Machine-learning estimates, not calculations

Task: estimate the ML-HSE06 result for the nearest-neighbour configuration of one Li atom in an interstitial position and the Mn_i defect in silicon.
Answer: binding energy (Fermi level at the conduction band's bottom) 0.49 eV